Properties predicted by machine learning for known or invented materials

Q: What does ML-HSE06+D3 give for IrSi11C12 (P3m1)?
A: The estimated E_gap is 0.5 eV.

Task: estimate the ML-r2SCAN result for amorphous ZrO₂ with a largely disordered Tl₃Ir overlayer (remark: a learned potential made the glass).
Answer: unrelaxed work of separation 0.5 J m-2

Task: estimate the ML-r2SCAN result for Hf2MnGa3 (P63/mmc).
Answer: estimated E_gap 0.0 eV

Task: estimate the ML-r2SCAN+rVV10 result for Au(111) [Fm3̄m] on a Ru(0001) [P6₃/mmc] substrate (remark: this method failed a lab check).
Answer: work of separation per unit area 3.4 J m-2

Q: What does ML-r2SCAN+rVV10 give for Cd₂CsNH₂ (#164)?
A: The compression modulus is 28 GPa.

Task: estimate the ML-HSE06 result for a Gd-on-Hf substitution (GdHf) in TiHf₃O₈ (#121) (remark: further charges may be stable; 4f levels left out).
Answer: E(-/0) - E_VBM 0.5 eV

Task: estimate the ML-r2SCAN+rVV10 with HSE06 band edges result for BaF₂(111) [Fm3̄m]/Ba₂Bi₂O₅(101̄) [P2₁/c].
Answer: valence band offset of the film with respect to the substrate -4.0 eV

Task: estimate the ML-r2SCAN+rVV10 result for GaSiAsSe (R3m).
Answer: enthalpy of formation -0.4 eV/atom